Estimates for ideal, clean interfaces

LaAsTe(101) [Pnma] on C(111) [Fd-3m]
functional: estimated r²SCAN+rVV10
ideal work of separation (W_sep): 1.68 J/m2

CoAl(110) deposited on tugarinovite-structured MoO2(−101)
functional: estimated r²SCAN+rVV10
remark: this method has passed no lab check, and failed one on pairs that react
separation work: 2.14 J/m2